Surrogate-model predictions

Task: estimate the surrogate r²SCAN+rVV10 result for a ruthenium(10-11)/NbIr<sub>3</sub>(111) stack.
Answer: work of separation 5.86 J/m²

Q: What does surrogate r²SCAN+rVV10 give for an aluminum arsenide (110)/gallium phosphide (100) stack?
A: The work of separation is 1.11 J/m².

Q: What does surrogate r²SCAN+rVV10 give for P63/mmc Ru(10-10) on I4/mcm TlInTe2(110) (remark: this method failed a lab check: work of separation)?
A: The work of separation is 2.52 J/m².

Task: estimate the surrogate r²SCAN+rVV10 result for a PdCoO<sub>2</sub>(0001)/ZrMo<sub>2</sub>(111) stack.
Answer: work of separation 6.09 J/m²

Task: estimate the surrogate r²SCAN+rVV10 result for a BaMg<sub>2</sub>P<sub>2</sub>(0001)/Cs<sub>2</sub>HgO<sub>2</sub>(001) stack.
Answer: work of separation 0.32 J/m²

Q: What does surrogate r²SCAN+rVV10 give for a Mo<sub>3</sub>Ga(100)/beryllium selenide (100) stack (remark: this method failed a lab check: work of separation)?
A: The work of separation is 2.3 J/m².

Q: What does surrogate r²SCAN+rVV10 give for the interface between vanadium(110) and ditantalum silicide (112) (remark: this method has passed no lab check, and failed one on pairs that react)?
A: The work of separation is 4.7 J/m².

Q: What does surrogate r²SCAN+rVV10 give for the interface between chromium(110) and magnesium fluoride (101) (remark: this method failed a lab check: a work of adhesion's change between two substrates)?
A: The work of separation is 0.72 J/m².

Q: What does surrogate r²SCAN+rVV10 give for I4/m Nb5Se4(110) on I41/a ZrGeO4(001) (remark: this method failed a lab check: work of separation)?
A: The work of separation is 0.94 J/m².

Q: What does surrogate r²SCAN+rVV10 give for a SmRh(111)/TmAu(111) stack?
A: The work of separation is 3.41 J/m².

Task: estimate the surrogate r²SCAN+rVV10 result for the interface between niobium(110) and MgB-terminated magnesium diboride (10−14) (remark: this method has passed no lab check, and failed one on pairs that react).
Answer: work of separation 3.2 J/m²

Q: What does surrogate r²SCAN+rVV10 give for R-3m PtCoO2(0001) on Cmc21 WP2(021)?
A: The work of separation is 4.81 J/m².

Q: What does surrogate r²SCAN+rVV10 give for R-3m PdCoO2(01-12) on P63/mmc Ti(10-10)?
A: The work of separation is 4.79 J/m².

Q: What does surrogate r²SCAN+rVV10 give for a chromium aluminum carbide (0001)/terbium vanadate (100) stack (remark: this method failed a lab check: work of separation)?
A: The work of separation is 1.88 J/m².

Task: estimate the surrogate r²SCAN+rVV10 result for a niobium-germanium(100)/Cu<sub>3</sub>Au(110) stack.
Answer: work of separation 3.81 J/m²

Q: What does surrogate r²SCAN+rVV10 give for I4/mmm MoSi2(001) on P63/mmc NiAs(10-11)?
A: The work of separation is 2.89 J/m².

Task: estimate the surrogate r²SCAN+rVV10 result for a lutetium titanate (110)/polar orthorhombic zirconia(110) stack.
Answer: work of separation 2.14 J/m²

Task: estimate the surrogate r²SCAN+rVV10 result for a LaPb<sub>3</sub>(100)/CZTS(100) stack (remark: this method failed a lab check: work of separation).
Answer: work of separation 1.39 J/m²

Task: estimate the surrogate r²SCAN+rVV10 result for the interface between Cu<sub>3</sub>Au(111) and niobium carbide (001) (remark: this method has passed no lab check, and failed one on pairs that react).
Answer: work of separation 2.14 J/m²

Task: estimate the surrogate r²SCAN+rVV10 result for a tin(101)/strontium fluoride (110) stack (remark: this method failed a lab check: work of separation).
Answer: work of separation 0.29 J/m²

Task: estimate the surrogate r²SCAN+rVV10 result for a niobium arsenide (001)/copper zinc germanium selenide (103) stack (remark: this method failed a lab check: work of separation).
Answer: work of separation 2.57 J/m²

Task: estimate the surrogate r²SCAN+rVV10 result for Cr(110) on Cu2O(111) (cuprite structure) (remark: this method failed a lab check: a work of adhesion's change between two substrates).
Answer: work of separation 3.01 J/m²

Q: What does surrogate r²SCAN+rVV10 give for a titanium silicon carbide (0001)/BaPd(010) stack?
A: The work of separation is 1.95 J/m².

Q: What does surrogate r²SCAN+rVV10 give for the interface between titanium aluminide (101) and Mo-terminated dimolybdenum boride (001) (remark: this method has passed no lab check, and failed one on pairs that react)?
A: The work of separation is 4.58 J/m².

Task: estimate the surrogate r²SCAN+rVV10 result for a TiTc(100)/barium selenide (100) stack (remark: this method failed a lab check: work of separation).
Answer: work of separation 1.33 J/m²

Task: estimate the surrogate r²SCAN+rVV10 result for a ruthenium aluminide (100)/cadmium silicon arsenide (110) stack (remark: this method failed a lab check: work of separation).
Answer: work of separation 4.01 J/m²

Q: What does surrogate r²SCAN+rVV10 give for the interface between copper(111) and molybdenum disilicide (101) (remark: this method has passed no lab check, and failed one on pairs that react)?
A: The work of separation is 3.49 J/m².

Q: What does surrogate r²SCAN+rVV10 give for Pnma BaCeO3(010) on I4/m Ba2CaWO6(110)?
A: The work of separation is 2.3 J/m².

Q: What does surrogate r²SCAN+rVV10 give for a NbRuSb(110)/InGaSb<sub>2</sub>(100) [zincblende (110)] stack?
A: The work of separation is 2.2 J/m².

Q: What does surrogate r²SCAN+rVV10 give for P21/m HfTe3(001) on I4/mmm MoSi2(110)?
A: The work of separation is 1.19 J/m².

Q: What does surrogate r²SCAN+rVV10 give for a scandium trialuminide (111)/hexagonal silicon nitride (10-10) stack (remark: this method failed a lab check: work of separation)?
A: The work of separation is 2.39 J/m².

Q: What does surrogate r²SCAN+rVV10 give for C2/m Ni3Sn4(100) on P21/m MoTe2(001)?
A: The work of separation is 1.04 J/m².